We used a machine-learned model to estimate what the named method would give for every value below; these are not calculations or measurements. Some random noise has been added.

The entry for a nearest-neighbor Nb_Ge–Nb_Ge pair in α-quartz germanium dioxide records the ML-estimated HSE06 pairing energy for neutral pair from neutral constituents (positive means attraction) as 0.70 eV.
The table lists the ML-estimated HSE06 binding energy (positive if they attract) (between neutral defects) for a vacancy of Ti next to Li on Ti's site in anatase TiO2 (I41/amd) as about -0.61 eV.
For the binding energy for neutral pair from neutral constituents (> 0 is attractive) of a defect pair of the Pd interstitial and the Co interstitial in Si, ML-estimated HSE06 yields 1.59 eV.
In the ML-estimated r2SCAN description of Ru(0001) in contact with tetragonal zirconia-structured HfO2(001) across an interface containing O at a dose of 2.6e14 cm^-2 (remark: not checked against measurements), the relaxed interfacial work of separation is 1.3 J m-2.
The short answer is that the ML-estimated r2SCAN+rVV10 relaxed separation work (lower of the values for leaving the impurity on the film or on the substrate) for the Al(111)/TaB(111) junction incorporating 3.1 atoms/nm² of B (remark: this method has passed no lab check, and failed one on pairs that react) is about 3.16 J m-2.
For Zn substituting for Si located at the SiGe(110)/TaC (rock salt) boundary (remark: an idealized interface), the dopant segregation energy (positive if the dopant prefers the semiconductor interior to every interface site) at the ML-estimated r2SCAN level of theory is about -0.2 eV.
As for Zr3Si2 on Ge(111) with interstitial C at the interface (remark: an idealized interface), the segregation energy (negative when the best interface site is more stable than a site inside the semiconductor) with ML-estimated r2SCAN comes out at about -3.5 eV.
For the E$_b$ for neutral pair from neutral constituents (positive if bound) of F at an interstitial site paired with Al-site P in theta-alumina, ML-estimated HSE06 yields 5.52 eV.
For the pair binding energy (isolated defects minus complex) for neutral defects for carbon substituting for germanium next to boron in an interstitial position in zinc-blende SiGe (chemically ordered alloy), the ML-estimated HSE06 value is 2.4 eV.
If you need the binding energy of the complex for neutral defects (positive if bound) for the zinc–lithium complex ($\mathrm{Zn_{i}}$–$\mathrm{Li_{i}}$) in cubic cadmium telluride, ML-estimated HSE06 gives 1.0 eV.
The table lists the ML-estimated r2SCAN+rVV10 relaxed adhesion energy (work per area to split the interface, minimized over which surface keeps the impurity) for a film of Ru(0001) on Zr-terminated ZrB2(0001) with B at a coverage of 0.85 ML at the interface (remark: this method has passed no lab check, and failed one on pairs that react) as 5.6 J m-2.
Method: ML-estimated HSE06; property: pair binding energy (neutral defects, positive means attraction); structure: the complex formed by a Cl-on-O substitution and an As-on-Be substitution (Cl_O–As_Be) in bromellite (beryllium oxide); value: about -0.1 eV.
The relaxed work of separation (cost per unit area of detaching the film, with the impurity on the more favourable face) obtained with ML-estimated r2SCAN+rVV10 for the Ru(0001)/MoO2(100) interface with 3.7 C atoms per square nanometre (remark: this method has passed no lab check, and failed one on pairs that react) is 1.6 J m-2.
In the case of a nearest-neighbor Ni$_\text{Mg}$–Cl$_\text{O}$ pair in rock-salt MgO, the binding energy for neutral defects (positive if bound) from ML-estimated HSE06 is 2.2 eV.
For a system consisting of interstitial Na next to interstitial O in beta-Si3N4 (P63/m), the ML-estimated HSE06 binding energy (positive if they attract) (between neutral defects) is about 3.39 eV.
Modelling Cr(110)/baddeleyite-structured ZrO2(111) with 4.0e14 atoms/cm² of Zr between film and substrate (remark: not checked against measurements) with ML-estimated r2SCAN, one finds that the separation energy per unit area (after relaxation, impurity kept on the side that minimizes the energy) is about 1.02 J m-2.
Property: binding energy for neutral defects (positive means attraction); system: C(N)–S(i) in h-BN (P63/mmc); ML-estimated HSE06 value: 2.8 eV.
We report the ML-estimated HSE06 binding energy E_b (neutral defects, energy cost of separating the pair) for the Pd-Nb pair (Pd(i)–Nb(Si)) in Si-I as 2.10 eV.
